According to ML-r2SCAN+rVV10, the WSi2(110)–monolayer ZrNCl interface has an unrelaxed separation energy per unit area of 0.38 J/m^2.
At the ML-r2SCAN+rVV10 level, the Zn(10-10)–monolayer ZrSe2 interface shows an unrelaxed separation energy per unit area of 0.49 J/m^2.
According to ML-r2SCAN+rVV10, the NiAl(110)–monolayer PdSe2 interface has an unrelaxed separation energy per unit area of 2.63 J/m^2.
At the ML-r2SCAN+rVV10 level, the Au(111)–monolayer ZrSe2 interface shows an unrelaxed separation energy per unit area of 0.65 J/m^2.
According to ML-r2SCAN+rVV10, the Mo(111)–monolayer ZrS2 interface has an unrelaxed separation energy per unit area of 2.56 J/m^2.
At the ML-r2SCAN+rVV10 level, monolayer HfSe2 on IrTe2 shows an unrelaxed separation energy per unit area of 0.28 J/m^2.
According to ML-r2SCAN+rVV10, the Mg(10-10)–monolayer GaS interface has an unrelaxed separation energy per unit area of 0.28 J/m^2.
According to ML-r2SCAN+rVV10, the Ni(100)–monolayer WS2 interface has an unrelaxed separation energy per unit area of 1.52 J/m^2.
According to ML-r2SCAN+rVV10, monolayer WSSe (S side down) on Sn(101) has an unrelaxed separation energy per unit area of 0.36 J/m^2.
According to ML-r2SCAN+rVV10, the In(001)–monolayer TiS3 interface has an unrelaxed separation energy per unit area of 0.47 J/m^2.
At the ML-r2SCAN+rVV10 level, the Ag(111)–monolayer ZrSe2 interface shows an unrelaxed separation energy per unit area of 0.84 J/m^2.
At the ML-r2SCAN+rVV10 level, the NiAl(110)–monolayer GaTe interface shows an unrelaxed separation energy per unit area of 0.54 J/m^2.
At the ML-r2SCAN+rVV10 level, the Tl(0001)–monolayer HfS2 interface shows an unrelaxed separation energy per unit area of 0.56 J/m^2.
At the ML-r2SCAN+rVV10 level, the Tl(0001)–monolayer PbI2 interface shows an unrelaxed separation energy per unit area of 0.27 J/m^2.
At the ML-r2SCAN+rVV10 level, the TaC(100)–monolayer BiOBr interface shows an unrelaxed separation energy per unit area of 0.47 J/m^2.
According to ML-r2SCAN+rVV10, the TiS2–monolayer SnO interface has an unrelaxed separation energy per unit area of 0.25 J/m^2.